These calculated values have been blurred a little, so none is exact

approximate HSE06 run on wurtzite AlN, substitutional S on the N site in the first coordination shell of S on the N sublattice finished: binding energy evaluated at mid-gap = -1.08 eV
approximate HSE06 run on monoclinic HfO2, In on Hf's site next to La on Hf's site (remark: the host may rearrange around In_Hf–La_Hf(+1); a lower state of In_Hf–La_Hf(+1) may be missing; the host may rearrange around In_Hf(+1)) finished: binding energy of the pair in charge state +1 = 1.41 eV